Surrogate-model predictions

We ran ML-r2SCAN+rVV10 on CaWO4(001) with a Sn(100) overlayer (remark: this method failed a lab check: a work of adhesion's change between two substrates) and found that its work of separation is 0.32 J/m². We ran ML-r2SCAN+rVV10 on tetragonal Ba2Nb5O9(001) on an orthorhombic FeAl3Si2(001) substrate and found that its work of separation is 2.01 J/m². We ran ML-r2SCAN+rVV10 on tetragonal TaTe4(100) on an orthorhombic SrCaGe(100) substrate (remark: this method failed a lab check: work of separation) and found that its work of separation is 1.46 J/m². We ran ML-r2SCAN+rVV10 on tetragonal Ba2CaWO6(110) on a tetragonal BaZrN2(001) substrate and found that its work of separation is 2.35 J/m². We ran ML-r2SCAN+rVV10 on tetragonal Zr3Ge(100) on a cubic ZrB12(110) substrate and found that its work of separation is 4.98 J/m². We ran ML-r2SCAN+rVV10 on rhombohedral RbNdSe2(0001) on a SiO2(101) [P41212] substrate and found that its work of separation is 0.74 J/m². When monoclinic HfSe3(001) on an antifluorite Mg2Si(111) substrate is calculated with ML-r2SCAN+rVV10, the work of separation is 0.82 J/m². When cubic VN(100) on a rhombohedral PtTe(0001) substrate is calculated with ML-r2SCAN+rVV10, the work of separation is 0.89 J/m². We ran ML-r2SCAN+rVV10 on tetragonal Cr5B3(101) on a hexagonal Nb3S4(10-10) substrate and found that its work of separation is 2.72 J/m². When hexagonal LaCu2(0001) on a cubic GaSb(111)A substrate is calculated with ML-r2SCAN+rVV10 (remark: this method failed a lab check: work of separation), the work of separation is 2.17 J/m². We ran ML-r2SCAN+rVV10 on cubic Cu3Au(111) on a cubic Li3Sb(111) substrate (remark: this method failed a lab check: work of separation) and found that its work of separation is 1.27 J/m². We ran ML-r2SCAN+rVV10 on cubic TaC(100) on a tetragonal Y2BiO2(103) substrate and found that its work of separation is 1.38 J/m². When Pm-3m YbHg(110) on Fm-3m ScB12(110) is calculated with ML-r2SCAN+rVV10, the work of separation is 2.88 J/m². We ran ML-r2SCAN+rVV10 on Ca-terminated CaZrO3(010) with an Al(001) overlayer (remark: this method failed a lab check: a work of adhesion's change between two substrates) and found that its work of separation is 1.23 J/m². We ran ML-r2SCAN+rVV10 on cubic ZrN(100) on a tetragonal Zr3GeO8(001) substrate (remark: this method failed a lab check: work of separation) and found that its work of separation is 2.26 J/m². We ran ML-r2SCAN+rVV10 on monoclinic TaON(100) on a HfO2(010) [Pbca] substrate and found that its work of separation is 3.66 J/m². When cubic Nb3Pt(110) on an orthorhombic BaCO3(101) substrate is calculated with ML-r2SCAN+rVV10 (remark: this method failed a lab check: work of separation), the work of separation is 1.11 J/m². When Pm-3n Mo3Si(100) on Fm-3m ZrC(100) is calculated with ML-r2SCAN+rVV10, the work of separation is 3.76 J/m². When TiAl-terminated Ti3AlC(001) with a Pb(001) overlayer is calculated with ML-r2SCAN+rVV10 (remark: this method has passed no lab check, and failed one on pairs that react), the work of separation is 1.6 J/m². We ran ML-r2SCAN+rVV10 on fcc Rh(110) on a cubic PbTiO3(100) substrate (remark: this method failed a lab check: work of separation) and found that its work of separation is 2.02 J/m². We ran ML-r2SCAN+rVV10 on cubic YP(100) on a cubic K2SiF6(111) substrate (remark: this method failed a lab check: work of separation) and found that its work of separation is 0.21 J/m². We ran ML-r2SCAN+rVV10 on tetragonal Nb3B2(100) on a hexagonal Nb2AlC(0001) substrate and found that its work of separation is 5.04 J/m². When Fm-3m PtIn2(111) on P63/mmc La(0001) is calculated with ML-r2SCAN+rVV10, the work of separation is 2.15 J/m². When trigonal SrMg2Bi2(0001) on a rhombohedral RbLuSe2(0001) substrate is calculated with ML-r2SCAN+rVV10, the work of separation is 0.22 J/m². We ran ML-r2SCAN+rVV10 on cubic Co2MnSi(111) on a monoclinic ZnWO4(010) substrate (remark: this method failed a lab check: work of separation) and found that its work of separation is 1.43 J/m². When zinc-blende ZnTe(111)B on a cubic BaF2(111) substrate is calculated with ML-r2SCAN+rVV10, the work of separation is 0.34 J/m². We ran ML-r2SCAN+rVV10 on CrB-type TaB(111) on a hexagonal AlN(11-20) substrate (remark: this method failed a lab check: work of separation) and found that its work of separation is 2.23 J/m². When Ir(001) on RuO2(100) (rutile structure) is calculated with ML-r2SCAN+rVV10 (remark: this method has passed no lab check, and failed one on pairs that react), the work of separation is 2.89 J/m². When K-terminated KMgF3(001) with a Ca(111) overlayer is calculated with ML-r2SCAN+rVV10 (remark: this method failed a lab check: a work of adhesion's change between two substrates), the work of separation is 0.25 J/m². We ran ML-r2SCAN+rVV10 on cubic TiIr3(110) on a tetragonal NbPd3(101) substrate and found that its work of separation is 5.69 J/m². We ran ML-r2SCAN+rVV10 on Pm-3m YAg(111) on P63/mmc Os(0001) and found that its work of separation is 3.44 J/m². When bcc W(110) on an orthorhombic La3TaO7(001) substrate is calculated with ML-r2SCAN+rVV10 (remark: this method failed a lab check: work of separation), the work of separation is 1.76 J/m².